Approximate values: calculated results with some random noise added.

With exchange and correlation described by approximate hybrid DFT (HSE06), the Em (3D) for Ga interstitial migration in anatase titania (I4₁/amd, +3 charge state) is 0.9 eV.
For the band offset VBM(MoSi₂N₄) − VBM(CdPSe₃) of 1L-CdPSe₃/1L-MoSi₂N₄ (remark: this method failed a lab check: barrier for holes), approximate r2SCAN+rVV10 with HSE06 band edges yields 0.8 eV.
The approximate DFT (r2SCAN) ε(6+/5+) − Ev for a N atom occupying an O lattice site neighboring interstitial Li in monoclinic hafnia (P2₁/c) (remark: N_O–Li_i(+6) may not be converged; N_O–Li_i(+5) may not be converged) is about -0.3 eV.
The value we adopt for the approximate DFT (r2SCAN) unrelaxed work of adhesion of crystalline W₃HfC₄ in contact with amorphous HfO₂, with 7 O/nm² at the interface (remark: a learned potential made the glass) is about 3.00 J m⁻².
For B_Al, B_Ga or B_In at the In₀.₅Al₀.₅As/In₀.₅Ga₀.₅As(001) interface (incorporated dose: 1.44x10^14 at/cm2), the partition energy in In₀.₅Al₀.₅As relative to In₀.₅Ga₀.₅As expected from approximate DFT (r2SCAN) is about 0.03 eV.
